These calculated values have been blurred a little, so none is exact

Formula; Space group; System; Theory; Remark; Result
monoclinic HfO2; -; C–C defect pair (CO–CO); approximate HSE06; a level of C_O–C_O may be missing; binding energy (positive if they attract) (C_O(-2) + C_O(+1) → C_O–C_O(-1)) 3.98 eV
α-Al2O3; R-3c; C on O's site next to Ge on Al's site; approximate HSE06; "C_O–Ge_Al(+4) may not be converged; C_O–Ge_Al(+3) has rearranged away from the named sites; the host may rearrange around C_O–Ge_Al(+4)"; transition level above valence band (+4/+3) 0.86 eV
wurtzite GaN; P63mc; Li on Ga's site next to Zn on Ga's site; approximate HSE06; the host may rearrange around Li_Ga–Zn_Ga(0); transition level above valence band (0/-1) 0.72 eV
SiC; P63mc; migration of the H interstitial, 4H, -1 charge state; approximate HSE06; -; migration barrier (within the (0 0 1) plane) 2.52 eV
beta-Si3N4; -; Mg–C defect pair (MgSi–CN); approximate HSE06; "C_N–Mg_Si(+3) can rearrange into a lower defect; C_N–Mg_Si can rearrange into a lower defect"; transition level below conduction band (+3/+2) 5.91 eV
c-In2O3; -; Zr–N defect pair (ZrIn–NO); approximate HSE06; -; binding energy (positive if they attract) (N_O(-1) + Zr_In(+1) → N_O–Zr_In(0)) 0.68 eV
baddeleyite (ZrO2); -; O–H defect pair (O(i)–H(i)); approximate HSE06; -; transition level above valence band (+1/-1) 2.43 eV